Neural-network predictions for materials that may not exist (not simulated directly):

Calculations on Bi2Ge4Se7 (Cm) with ML-HSE06 yield a clamped-ion dielectric permittivity ε(∞) of 21.0.